BeCdSn2N4 (space group I-4), Sn_Be | ML-DD-RSH-CAM (remark: further charges may be stable) | transition level above valence band (+1/0) 1.57 eV